Estimates from a network trained on simulations for materials that may not exist (not first-principles results).

With ML-r²SCAN, we obtain for Ba₆In₂O₉ (space group I4/m, tetragonal) an electronic part of the relative permittivity at the r²SCAN level of 3.9.
Calculations on Lu₂SnO₄ (space group P1̄, triclinic) with ML-r²SCAN yield an ε∞ of 5.1.
Calculations on BiSiBO₅ (space group P3₁, trigonal) with ML-r²SCAN yield an electronic part of the relative permittivity at the r²SCAN level of 3.8.
Calculations on Be₂ZnPo₃ (space group Pa3̄, cubic) with ML-r²SCAN yield an ε∞ of 10.
With ML-HSE06, we obtain for Ni₂TiO₄ (space group P4̄2m, tetragonal) an ε∞ of 4.7.
With ML-HSE06, we obtain for Li₂ZnGe (space group F4̄3m, cubic) an ε∞ of 20.
Calculations on Ga₄SiHgS₉ (space group R3m, rhombohedral) with ML-r2SCANh yield an ε∞ of 6.1.
With ML-HSE06, we obtain for GdCrCl₆ (space group P1̄, triclinic) an ε∞ of 3.3.
Calculations on Sr₂YUS₆ (space group P2₁/c, monoclinic) with ML-r²SCAN yield an electronic part of the relative permittivity at the r²SCAN level of 5.9.
Calculations on Sr₃Nb₂O₈ (space group R3̄, rhombohedral) with ML-r²SCAN yield an electronic part of the relative permittivity at the r²SCAN level of 3.3.
With ML-r²SCAN, we obtain for CsScSe₂ (space group P1̄, triclinic) an electronic part of the relative permittivity at the r²SCAN level of 5.3.
Calculations on LiC₃O₃ (space group C2/m, monoclinic) with ML-r²SCAN yield an ε∞ of 3.6.
Calculations on NaMn₂Mo₂O₁₀H₃ (space group C2/m, monoclinic) with ML-HSE06, on the structure from r2SCAN+rVV10 yield a high-frequency dielectric constant (HSE06) of 3.4.
Calculations on Rb2NiPd2S4 (space group Fmmm) with ML-r²SCAN yield an electronic part of the relative permittivity at the r²SCAN level of 6.4.
With ML-r2SCAN+U and HSE06, we obtain for Na₂CeNiF₈ (space group P1̄, triclinic) an ε∞ of 2.4.
With ML-r²SCAN, we obtain for Pr2WO6 (space group P2/c) an ε∞ of 4.6.
With ML-HSE06, we obtain for SrAsIrO6 (space group P312) an ε∞ of 4.9.
Calculations on NaMgPO₄ (space group Pnma, orthorhombic) with ML-r2SCAN+U and HSE06 yield an ε∞ of 2.4.
Calculations on K3CdB5O10 (space group C2/m) with ML-HSE06 yield an ε∞ of 2.4.
Calculations on AsSe₂S (space group P1, triclinic) with ML-r²SCAN yield an ε∞ of 5.9.
Calculations on Cu2Pd(SeO4)2 (space group I41/amd) with ML-r²SCAN yield an ε∞ of 4.4.
With ML-r2SCAN and r2SCAN+rVV10, we obtain for Ag₂GaBTe₄ (space group P1̄, triclinic) an ε∞ of 10.
Calculations on Ba₂SCl₂ (space group R3̄m, rhombohedral) with ML-HSE06, on the structure from r2SCAN+rVV10 yield a high-frequency dielectric constant (HSE06) of 3.2.
Calculations on CeAg₂UO₂Te₂ (space group P4mm, tetragonal) with ML-HSE06 yield an ε∞ of 8.0.
Calculations on Bi3InO6 (space group R-3) with ML-r2SCAN+U and HSE06 yield an ε∞ of 5.1.
With ML-r²SCAN, we obtain for La2Ga6SnRh2O17 (space group F222) an ε∞ of 4.7.
Calculations on Pb₇Mn₂Si₆O₂₁ (space group R32, rhombohedral) with ML-HSE06 yield an ε∞ of 3.7.
With ML-r2SCAN and HSE06, we obtain for Ba2Ag3Hg2Se2O4F5 (space group P21) an ε∞ of 3.6.
With ML-r²SCAN, we obtain for Ca₃ZnO₄ (space group P3₁21, trigonal) an ε∞ of 3.6.
Calculations on MgGa₂TiO₆ (space group Pna2₁, orthorhombic) with ML-r²SCAN yield an electronic part of the relative permittivity at the r²SCAN level of 4.2.
With ML-r²SCAN, we obtain for LaBiSe₃ (space group R3m, rhombohedral) an electronic part of the relative permittivity at the r²SCAN level of 10.
With ML-HSE06, we obtain for La₂O₃ (space group P3̄m1, trigonal) an ε∞ of 4.2.